Surrogate-model predictions

Formula	Space group	System	Theory	Remark	Result
indium phosphide (InP)	-	$\mathrm{Cd_{In}}$-$\mathrm{F_{P}}$ pair	ML-DFT-HSE06	-	E$_{bind}$ (positive = bound) for neutral defects 1.77 eV
orthorhombic hafnium oxide (HfO$_2$)	Pca2$_1$	$\mathrm{Al_{Hf}}$-$\mathrm{Fe_{i}}$ pair	ML-DFT-HSE06	shallow levels aren't counted	E$_c$ − ε(0/+) 3.04 eV
corundum (alumina)	-	$\mathrm{C_{Al}}$-$\mathrm{Sc_{Al}}$ pair	estimated DFT-HSE06	shallow levels aren't counted	ε(-/0) − E$_v$ 4.9 eV
wurtzite GaN	P63mc	Se on N's site next to interstitial F	estimated DFT-HSE06	-	E$_{bind}$ (positive = bound) for neutral defects 3.19 eV
ZnSe	F-43m	La migration by the interstitial mechanism, zinc-blende, charge +3	ML-DFT-r2SCAN	-	migration barrier 1.28 eV
zinc oxide (ZnO)	-	$\mathrm{Mo_{Zn}}$-$\mathrm{V_{O}}$ pair	estimated DFT-HSE06	-	E$_{bind}$ (positive = bound) for $\mathrm{Mo_{Zn}}^{2+}$ + $\mathrm{V_{O}}^{2+}$ ⇌ ($\mathrm{Mo_{Zn}}$–$\mathrm{V_{O}}$)$^{4+}$ -1.76 eV
α-tin monoxide	P4/nmm	$\mathrm{Be_{Sn}}$-$\mathrm{Sn_{i}}$ pair	surrogate DFT-HSE06	shallow levels aren't counted	ε(0/+) − E$_v$ 0.07 eV
germanium (Ge)	-	$\mathrm{C_{Ge}}$-$\mathrm{N_{i}}$ pair	ML-DFT-HSE06	-	E$_{bind}$ (positive = bound) for neutral defects 0.98 eV
zinc-blende Si$_{0.5}$Ge$_{0.5}$	-	$\mathrm{P_{Si}}$-$\mathrm{S_{Ge}}$ pair, ordered alloy structure	estimated DFT-HSE06	shallow levels aren't counted	ε(0/+) − E$_v$ 0.99 eV
tungstenite (tungsten disulfide)	P6$_3$/mmc	$\mathrm{Al_{W}}$-$\mathrm{Cu_{W}}$ pair	surrogate DFT-HSE06	-	E$_{bind}$ (positive = bound) for neutral defects 0.62 eV
monoclinic ordered Hf$_{0.5}$Zr$_{0.5}$O$_2$	Pc	$\mathrm{Cu_{Hf}}$-$\mathrm{Fe_{Zr}}$ pair, ordered alloy structure	ML-predicted DFT-HSE06	-	E$_{bind}$ (positive = bound) for $\mathrm{Cu_{Hf}}^{+}$ + $\mathrm{Fe_{Zr}}^{+}$ ⇌ ($\mathrm{Cu_{Hf}}$–$\mathrm{Fe_{Zr}}$)$^{2+}$ 0.31 eV
silicon (Si)	-	$\mathrm{Bi_{Si}}$-$\mathrm{Co_{i}}$ pair	ML-estimated DFT-HSE06	-	E$_{bind}$ (positive = bound) for $\mathrm{Bi_{Si}}^{+}$ + $\mathrm{Co_{i}}^{+}$ ⇌ ($\mathrm{Bi_{Si}}$–$\mathrm{Co_{i}}$)$^{2+}$ -0.42 eV
cubic indium oxide	-	$\mathrm{P_{In}}$-$\mathrm{V_{O}}$ pair	estimated DFT-HSE06	-	E$_{bind}$ (positive = bound) for E$_F$ at the CBM 1.11 eV
bixbyite scandium oxide	-	diffusion of the $\mathrm{S_{O}}$-$\mathrm{V_{O}}$ complex, +2 charge state	estimated DFT-r2SCAN	-	migration barrier 1.8 eV
monoclinic ZrO2	P21/c	In on Zr's site next to Ni on Zr's site	ML-DFT-HSE06	-	E$_{bind}$ (positive = bound) for $\mathrm{In_{Zr}}^{-}$ + $\mathrm{Ni_{Zr}}^{3-}$ ⇌ ($\mathrm{In_{Zr}}$–$\mathrm{Ni_{Zr}}$)$^{4-}$ -0.31 eV
cubic Y2O3	Ia-3	interstitial Cl next to interstitial O	surrogate DFT-HSE06	-	E$_{bind}$ (positive = bound) for E$_F$ at midgap 0.25 eV
alpha-quartz silica	-	$\mathrm{P_{Si}}$-$\mathrm{Re_{Si}}$ pair	ML-predicted DFT-HSE06	-	E$_{bind}$ (positive = bound) for E$_F$ at the CBM 0.53 eV
h-boron nitride	-	$\mathrm{Ge_{B}}$-$\mathrm{Mo_{B}}$ pair	surrogate DFT-HSE06	shallow levels aren't counted	ε(0/+) − E$_v$ 2.44 eV
cubic calcium fluoride (CaF$_2$)	Fm-3m	$\mathrm{F_{i}}$-$\mathrm{Li_{i}}$ pair	ML-predicted DFT-HSE06	-	E$_{bind}$ (positive = bound) for $\mathrm{F_{i}}^{-}$ + $\mathrm{Li_{i}}^{+}$ ⇌ ($\mathrm{F_{i}}$–$\mathrm{Li_{i}}$)$^{0}$ 0.84 eV
zinc-blende ZnS	-	diffusion of the $\mathrm{Ge_{Zn}}$-$\mathrm{V_{Zn}}$ complex, -2 charge state	ML-estimated DFT-r2SCAN	-	migration barrier 1.62 eV
CdTe	F-43m	C migration by the interstitial mechanism, zinc-blende, charge +4	ML-DFT-HSE06	-	migration barrier 1.31 eV
anatase titanium dioxide	I4$_1$/amd	$\mathrm{Hf_{Ti}}$-$\mathrm{Co_{i}}$ pair	surrogate DFT-HSE06	-	E$_{bind}$ (positive = bound) for neutral defects -0.07 eV
quartz-type germanium dioxide	-	$\mathrm{Ba_{Ge}}$-$\mathrm{Si_{Ge}}$ pair	ML-estimated DFT-HSE06	-	E$_{bind}$ (positive = bound) for E$_F$ at the CBM 0.37 eV
β-silicon nitride	P6$_3$/m	$\mathrm{In_{Si}}$-$\mathrm{Zn_{Si}}$ pair	ML-estimated DFT-HSE06	shallow levels aren't counted	ε(2-/-) − E$_v$ 1.36 eV